- hexagonal pentatitanium trisilicide (0001)/trigonal SrZn2As2(0001), lattice match 2: ML-r2SCAN+rVV10 with HSE06 band edges (remark: this method failed a lab check) n-type barrier height 0.45 eV
- trigonal praseodymium(III) oxide (0001)/trigonal neodymium oxide (0001) junction: ML-r2SCAN+rVV10 with HSE06 band edges (remark: 4f levels left out) valence band step from Nd2O3 to Pr2O3 0.00 eV